Estimated by a model fitted to DFT

Within surrogate HSE, the Cu-Li pair (Cu_Ga–Li_i) in β-gallium oxide (remark: shallow levels aren't counted) is found to have a transition level above valence band (+1/0) of 1.24 eV.

The Ag-In pair (Ag_Si–In_Si) in diamond cubic silicon (Fd-3m) was studied in ML-HSE (remark: shallow levels aren't counted), where its transition level above valence band (+1/0) equals 0.17 eV.

Within ML-estimated HSE, the Si-Zn pair (Si_C–Zn_C) in 4H-silicon carbide (P6_3mc) (remark: shallow levels aren't counted) is found to have a transition level above valence band (-1/-2) of 2.15 eV.

Within estimated HSE, Ni on Al's site next to interstitial Cr in wurtzite AlN (P63mc) (remark: shallow levels aren't counted) is found to have a transition level above valence band (0/-1) of 3.9 eV.

The F-I pair (F_O–I_O) in monoclinic hafnium oxide (P2_1/c) was studied in ML-HSE (remark: shallow levels aren't counted), where its transition level above valence band (0/-2) equals 5.45 eV.

Within surrogate HSE, the Sc-F pair (Sc_Ga–F_i) in zinc blende gallium arsenide (remark: shallow levels aren't counted) is found to have a transition level above valence band (+1/-1) of 0.2 eV.

Within ML-predicted HSE, the Ga-Sb pair (Ga_Hf–Sb_Hf) in zircon-type hafnium silicate (remark: shallow levels aren't counted) is found to have a transition level above valence band (-3/-4) of 6.82 eV.

The Sc-Ta pair (Sc_Al–Ta_Al) in theta-alumina (C2/m) was studied in surrogate HSE (remark: shallow levels aren't counted), where its transition level above valence band (-1/-2) equals 6.36 eV.

The Li-N pair (Li_i–N_i) in wurtzite gallium nitride was studied in ML-HSE (remark: shallow levels aren't counted), where its transition level above valence band (+2/+1) equals 1.11 eV.

The W-vacancy pair (W_Hf–V_O) in ordered Hf0.5Zr0.5O2 (Pc) (an ordered alloy) was studied in ML-predicted HSE (remark: shallow levels aren't counted), where its transition level above valence band (+4/+3) equals 2.84 eV.

The As-Sn pair (As_In–Sn_In) in zinc blende indium phosphide (F-43m) was studied in estimated HSE (remark: shallow levels aren't counted), where its transition level above valence band (+2/+1) equals 0.54 eV.

The F-N pair (F_O–N_i) in A-type lanthanum oxide was studied in estimated HSE (remark: shallow levels aren't counted), where its transition level above valence band (+2/0) equals 2.34 eV.

Y on Zn's site next to interstitial N in wurtzite ZnO (P63mc) was studied in estimated HSE (remark: shallow levels aren't counted), where its transition level above valence band (+2/+1) equals 0.36 eV.

Mg on Ti's site next to Sb on Sr's site in tetragonal SrTiO3 (I4/mcm) was studied in surrogate HSE (remark: shallow levels aren't counted), where its transition level above valence band (+1/-1) equals 1.95 eV.

Within estimated HSE, In on Si's site next to Sc on Si's site in beta-Si3N4 (P63/m) (remark: shallow levels aren't counted) is found to have a transition level above valence band (0/-1) of 0.64 eV.

Within surrogate HSE, Li on Al's site next to interstitial Na in zinc-blende AlAs (F-43m) (remark: shallow levels aren't counted) is found to have a transition level above valence band (+1/0) of 0.03 eV.

Within ML-HSE, Na on Zr's site next to Ti on Zr's site in monoclinic ZrO2 (P21/c) (remark: shallow levels aren't counted) is found to have a transition level above valence band (-3/-4) of 4.56 eV.

Within surrogate HSE, zinc replacing boron neighboring an interstitial iron atom in h-BN (P6_3/mmc, #194) (remark: shallow levels aren't counted) is found to have a transition level above valence band (+1/0) of 2.14 eV.

Within ML-HSE, Mo on In's site next to Ti on In's site in bixbyite In2O3 (Ia-3) (remark: shallow levels aren't counted) is found to have a transition level above valence band (+3/+2) of 2.07 eV.